Estimates, from a fitted model

# ML-estimated bulk modulus K [GPa]; ML-estimated melting point [kelvins]; ML-estimated enthalpy of formation ΔH_f [eV/atom]; ML-estimated thermal conductivity k [W/(m K)]; ML-estimated polycrystalline Young's modulus [GPa]
Ce0.8Zr0.2O2: 194, 2700, -3.76, 5.8, 217
LiTeO3 (Pnma): 78, 1100, -1.56, 2.29, 122
MnMoH4O6: 41.4, 780, -1.52, 1.53, 47.1
Ir0.1Os0.9: 398, 3100, -0.04, 78, 652
Ba2Zn2As3: 48.3, 1500, -0.90, 1.20, 72
Ce3Al3Pb2O11: 109, 1800, -3.17, 2.56, 160
Gd4O9Sr3: 109, 2400, -3.51, 1.75, 139
HfTiMo: 140, 1900, -0.12, 19.9, 122
CeC0.9N0.1: 91, 1900, -0.59, 2.95, 108
Fe3P0.6As0.4: 146, 1300, -0.26, 5.4, 170
NdBAsO0.91F0.09 (P4/nmm): 88, 1700, -1.98, 3.72, 111
V2OC: 241, 2400, -1.34, 19.8, 306
SiNi2Mo3 (P4132, #213): 265, 1900, -0.31, 10.9, 308
MgCdSn (P63/mmc, #194): 43.5, 770, -0.15, 19.6, 53
Fe0.92Co0.08: 157, 1700, -0.01, 58, 201
Mn0.951Ir0.049 (Im-3m, #229): 132, 1500, -0.06, 6.0, 200